{"formula": "BaPrAlTiO6", "sg": "P4mm", "xc": "ML-r2SCAN shifted to the HSE06 gap", "limiting efficiency of a 0.5-micrometre-thick solar cell based on the direct absorption spectrum [%]": 0.0}
{"formula": "La2Zr3Ti2Zn4Se2N10", "sg": "P-1", "xc": "ML-r2SCAN shifted to the HSE06 gap", "limiting efficiency of a 0.5-micrometre-thick solar cell based on the direct absorption spectrum [%]": 11.3}
{"formula": "BaAgPuO5", "sg": "C2/c", "xc": "ML-r2SCAN shifted to the HSE06 gap", "limiting efficiency of a 0.5-micrometre-thick solar cell based on the direct absorption spectrum [%]": 16.7}
{"formula": "MgTa2CdSb2O12", "sg": "P21/c", "xc": "ML-r2SCAN shifted to the HSE06 gap", "limiting efficiency of a 0.5-micrometre-thick solar cell based on the direct absorption spectrum [%]": 0.0}
{"formula": "Bi6CuO7(PO4)2", "sg": "C2", "xc": "ML-r2SCAN shifted to the HSE06 gap", "limiting efficiency of a 0.5-micrometre-thick solar cell based on the direct absorption spectrum [%]": 0.2}
{"formula": "Ca12Sb4PN3", "sg": "Imm2", "xc": "ML-r2SCAN+rVV10 shifted to the HSE06 gap", "limiting efficiency of a 0.5-micrometre-thick solar cell based on the direct absorption spectrum [%]": 27.5}
{"formula": "Zn2PuF8", "sg": "P-1", "xc": "ML-r2SCAN shifted to the HSE06 gap", "limiting efficiency of a 0.5-micrometre-thick solar cell based on the direct absorption spectrum [%]": 0.4}
{"formula": "Li3Fe2(AsSe4)3", "sg": "P21/c", "xc": "ML-r2SCAN+U shifted to the HSE06 gap", "limiting efficiency of a 0.5-micrometre-thick solar cell based on the direct absorption spectrum [%]": 23.8}
{"formula": "KNbS5", "sg": "P21/c", "xc": "ML-r2SCAN shifted to the HSE06 gap", "limiting efficiency of a 0.5-micrometre-thick solar cell based on the direct absorption spectrum [%]": 16.6}
{"formula": "Sr6ZrO8", "sg": "Fm-3m", "xc": "ML-r2SCAN shifted to the HSE06 gap", "limiting efficiency of a 0.5-micrometre-thick solar cell based on the direct absorption spectrum [%]": 0.0}
{"formula": "TiTeO5", "sg": "C2/c", "xc": "ML-r2SCAN shifted to the HSE06 gap", "limiting efficiency of a 0.5-micrometre-thick solar cell based on the direct absorption spectrum [%]": 0.1}
{"formula": "Y2TeS2", "sg": "P-3m1", "xc": "ML-r2SCAN+rVV10 shifted to the HSE06 gap", "limiting efficiency of a 0.5-micrometre-thick solar cell based on the direct absorption spectrum [%]": 3.2}